Estimates for ideal, clean interfaces

ML-r²SCAN+rVV10 run on NbN (100) [Fm-3m]/BeF2 (10-11) [P3_121] interface (remark: this method failed a lab check: work of separation) finished: work of separation per unit area = 1.09 J m⁻²
ML-r²SCAN+rVV10 run on I-43d Cu15Si4(100) on Cmcm CaSO4(010) (remark: this method failed a lab check: work of separation) finished: work of separation per unit area = 0.44 J m⁻²
ML-r²SCAN+rVV10 run on BaTe (100) [Fm-3m]/HfO2 (001) [Pbca] interface finished: work of separation per unit area = 0.78 J m⁻²
ML-r²SCAN+rVV10 run on RuO2 (101) [P4_2/mnm]/PaN (100) [Fm-3m] interface finished: work of separation per unit area = 4.57 J m⁻²
ML-r²SCAN+rVV10 run on Nb2Se3 (10-1) [P2_1/m]/CaCl2 (100) [Pnnm] interface (remark: this method failed a lab check: work of separation) finished: work of separation per unit area = 0.22 J m⁻²
ML-r²SCAN+rVV10 run on Pt (111) [Fm-3m]/TiS3 (101) [P2_1/m] interface (remark: this method failed a lab check: work of separation) finished: work of separation per unit area = 1.57 J m⁻²
ML-r²SCAN+rVV10 run on YSb (100) [Fm-3m]/PtSi (100) [Pnma] interface finished: work of separation per unit area = 1.59 J m⁻²
ML-r²SCAN+rVV10 run on NaAlF4 (010) [Cmcm]/RbLaO2 (10-14) [R-3m] interface finished: work of separation per unit area = 0.57 J m⁻²
ML-r²SCAN+rVV10 run on P63/mmc Mg(10-11) on Fd-3m NdMg2(111) finished: work of separation per unit area = 1.64 J m⁻²
ML-r²SCAN+rVV10 run on ErMg (100) [Pm-3m]/ZnCN2 (110) [I-42d] interface (remark: this method failed a lab check: work of separation) finished: work of separation per unit area = 1.95 J m⁻²
ML-r²SCAN+rVV10 run on I-4 ZnAl2Te4(100) on Fm-3m GeTe(100) finished: work of separation per unit area = 0.24 J m⁻²
ML-r²SCAN+rVV10 run on TaN (10-10) [P-62m]/TaO2 (100) [P4_2/mnm] interface finished: work of separation per unit area = 4.09 J m⁻²